Estimates, from a fitted model

Columns: ML-estimated band gap [eV]; ML-estimated Debye characteristic temperature [K]; ML-estimated volume per atom V₀ [Å³]
Ag₀.₉Cr₄Cu₃Li₀.₁O₁₂ | 0.37 589 9.4
VInS₂O₈ | 2.78 303 13.4
GaSe₀.₂₇Te₀.₇₃ | 1.55 191 28
Ga7O10 | 4.87 564 10.4
CsIn₀.₂Co₀.₈C₂ | 2.45 202 24
Rb₆NdIn₃Pt₃Se₁₂ | 1.74 164 30
Li₂IrO₂.₄S₀.₆ (C2/m) | 1.52 368 10.7
BaTaAsO₂ | 0.77 313 17.7
Ba3Gd2As4S16 (Pbcn) | 2.54 223 26
La₀.₉Y₀.₁H₃ | 2.02 400 11.1
RhSO | 0.91 390 12.9
GaS₂ | 2.73 266 22
NaZnAsO₄ (P2₁/c) | 4.48 331 14.0
Cu₃Bi₀.₇Sb₀.₃S₃ | 1.32 200 19.2
Cd₀.₈Ca₀.₂O | 2.68 372 13.1
EuLiAsSe₄ (Ama2) | 1.38 182 25
Sm(RbSe)₃ | 2.62 150 37
GaP₀.₁Sb₀.₉ | 0.75 281 28
AgZnP | 0.81 279 17.2
InO₆Sb₀.₅₉Nb₀.₄₁Ba₂ | 3.59 450 14.3
Be2MgSe3 | 4.24 357 19.6
Y0.6Sc1.4Se3 | 1.30 282 24
GeTe0.99S0.01 | 0.64 212 27
Sm3Ga7O15 | 4.41 497 11.9
Tc₀.₉₇S₀.₀₃O₂ | 0.57 559 10.8
Si0.5C0.5O2 | 8.31 448 13.5
Sr2PbO2 | 1.23 232 22
Ca₂CdSO₆ | 5.01 401 13.1
CdTlSe₂ | 1.11 148 27
NaCeIn₄Se₈ | 1.59 189 27
Al₂Mn₀.₂Cd₀.₈S₄ | 3.50 315 22
Tl₂As₂PtS₆ | 1.55 169 24